# Learned estimates of DFT results for possibly hypothetical materials

When a MnZrSe<sub>3</sub>(21-31) slab (space group P-31m, #162) is calculated with ML-r2SCAN+rVV10, the surface energy σ is 0.55 J m-2.
We ran ML-r²SCAN on a GaGe<sub>2</sub>As(11-20) slab (space group R3m, #160) and found that its surface energy σ is 0.91 J m-2.